# Output of a DFT surrogate for possibly hypothetical materials (not simulated directly)

TiAs2S7 (P21) by ML-r2SCAN+rVV10 → electron effective mass 1.70 m_e
Ca3MgMn2Ni6F24 (P-1, No. 2) by ML-r2SCAN+U → electron effective mass 14.3 m_e
Fr2Rb4Tl3Ga3Sb6 (C2, No. 5) by ML-r2SCAN+rVV10 → electron effective mass 0.54 m_e
Ba3Lu4S9 (R32) by ML-DFT-r2SCAN → electron effective mass 0.83 m_e
BaSrSF2 (P-421m) by ML-DFT-r2SCAN → electron effective mass 0.54 m_e
ZnRuTaO6 (P42nm) by ML-DFT-r2SCAN → electron effective mass 2.55 m_e
C8H20InCuI5P (P-1) by ML-r2SCAN+rVV10 → electron effective mass 1.12 m_e
HgRb2Se2 (R-3m) by ML-r2SCAN, over all directions → electron effective mass 0.41 m_e
Nd3AsSe3 (I4132, No. 214) by ML-r2SCAN+rVV10 → electron effective mass 0.36 m_e
AgAuI2Cl2 (C2/c) by ML-r2SCAN+rVV10 → electron effective mass 1.05 m_e
FrLiZn3O4 (Cm, No. 8) by ML-DFT-r2SCAN → electron effective mass 0.29 m_e
Ni3(SeO3)2F2 (C2/m, No. 12) by ML-DFT-r2SCAN → electron effective mass 6.3 m_e
BaB4S7 (Pmn21, No. 31) by ML-DFT-r2SCAN → electron effective mass 0.68 m_e
LiY2AgS4 (P2/m, No. 10) by ML-DFT-r2SCAN → electron effective mass 0.61 m_e
K3Na4ZrCuP10 (Cmc21) by ML-DFT-r2SCAN → electron effective mass 1.30 m_e
RbTlSnBr4 (I4mm) by ML-r2SCAN+rVV10 → electron effective mass 0.30 m_e
S18H46Cl2N2O2Ge2 (P-1, No. 2) by ML-r2SCAN+rVV10 → electron effective mass 1.62 m_e
Na3Bi3NpS8 (R-3m) by ML-r2SCAN+rVV10 → electron effective mass 9.7 m_e
Ga4H10CuN2O4 (P1, No. 1) by ML-r2SCAN+rVV10 → electron effective mass 1.37 m_e
Ra3Er2O5Br2 (I4/mmm) by ML-DFT-r2SCAN → electron effective mass 0.40 m_e
P12H12Cl4N2Cu (P-1, No. 2) by ML-r2SCAN+rVV10 → electron effective mass 14.0 m_e
ordered Mg0.25Cd0.75Se (P-43m, No. 215) by ML-DFT-r2SCAN → electron effective mass 0.141 m_e
ZnN2F2 (P-3m1, No. 164) by ML-r2SCAN+rVV10 → electron effective mass 0.81 m_e
Mg6Mn5V3Fe2O18 (P1) by ML-r2SCAN+U → electron effective mass 8.0 m_e